cubic Er6Zn23 (Fm-3m) by ML-DFT (r2SCAN) → resistivity–mean free path product (ρλ) 24.6 ×10⁻¹⁶ Ω m²
orthorhombic CaYZn3 (Cmcm) by ML-DFT (r2SCAN) → resistivity–mean free path product (ρλ) 15.0 ×10⁻¹⁶ Ω m²
monoclinic Al6Ca2Zn (C2/m) by ML-DFT (r2SCAN) → resistivity–mean free path product (ρλ) 15.8 ×10⁻¹⁶ Ω m²
YPd6Cu5 (Cmmm) by ML-DFT (r2SCAN) → resistivity–mean free path product (ρλ) 16.7 ×10⁻¹⁶ Ω m²
orthorhombic SSiTi2 (Cmcm) by ML-DFT (r2SCAN) → resistivity–mean free path product (ρλ) 20.0 ×10⁻¹⁶ Ω m²
CuNb (C2/m) by ML-DFT (r2SCAN) → resistivity–mean free path product (ρλ) 9.7 ×10⁻¹⁶ Ω m²
monoclinic BCl3H2Sc4 (C2/m) by ML-DFT (r2SCAN) → resistivity–mean free path product (ρλ) 33.2 ×10⁻¹⁶ Ω m²
rhombohedral Au2BiGa (R-3m) by ML-DFT (r2SCAN) → resistivity–mean free path product (ρλ) 9.2 ×10⁻¹⁶ Ω m²
rhombohedral C2Pd2Ti3 (R-3m) by ML-DFT (r2SCAN) → resistivity–mean free path product (ρλ) 15.7 ×10⁻¹⁶ Ω m²
tetragonal Al5Co2Ga2Ta (P4/mbm) by ML-DFT (r2SCAN) → resistivity–mean free path product (ρλ) 24.8 ×10⁻¹⁶ Ω m²
orthorhombic FeNiY2 (Amm2) by ML-DFT (r2SCAN) → resistivity–mean free path product (ρλ) 27.8 ×10⁻¹⁶ Ω m²
rhombohedral Ba6Co11La11 (R-3m) by ML-DFT (r2SCAN) → resistivity–mean free path product (ρλ) 45.6 ×10⁻¹⁶ Ω m²
PaRh4Cd (F-43m) by ML-DFT (r2SCAN) → resistivity–mean free path product (ρλ) 15.3 ×10⁻¹⁶ Ω m²
CaTaFe (P4/nmm) by ML-DFT (r2SCAN) → resistivity–mean free path product (ρλ) 20.7 ×10⁻¹⁶ Ω m²
trigonal As6GdPTh3 (P3m1) by ML-DFT (r2SCAN) → resistivity–mean free path product (ρλ) 34.0 ×10⁻¹⁶ Ω m²
tetragonal CaCu4Si2 (P4_2/mnm) by ML-DFT (r2SCAN) → resistivity–mean free path product (ρλ) 14.1 ×10⁻¹⁶ Ω m²
Zr3Zn3Ga2 (Cmcm) by ML-DFT (r2SCAN) → resistivity–mean free path product (ρλ) 21.5 ×10⁻¹⁶ Ω m²
hexagonal MoRhY (P-62m) by ML-DFT (r2SCAN) → resistivity–mean free path product (ρλ) 15.5 ×10⁻¹⁶ Ω m²
Sr2Sb2Pt4RhO3 (P21/m) by ML-DFT (r2SCAN) → resistivity–mean free path product (ρλ) 25.7 ×10⁻¹⁶ Ω m²
tetragonal CaIn2Mg2 (I4/mmm) by ML-DFT (r2SCAN) → resistivity–mean free path product (ρλ) 15.0 ×10⁻¹⁶ Ω m²
Y7CuS5 (Cmcm) by ML-DFT (r2SCAN) → resistivity–mean free path product (ρλ) 24.9 ×10⁻¹⁶ Ω m²
hexagonal Ca4Pd5Pt5Sb4 (P-6m2) by ML-DFT (r2SCAN) → resistivity–mean free path product (ρλ) 23.9 ×10⁻¹⁶ Ω m²
Mg3Nb6Mo3IrRu2 (P-4m2) by ML-DFT (r2SCAN) → resistivity–mean free path product (ρλ) 18.5 ×10⁻¹⁶ Ω m²
monoclinic La5PRhRuTi (Cm) by ML-DFT (r2SCAN) → resistivity–mean free path product (ρλ) 34.6 ×10⁻¹⁶ Ω m²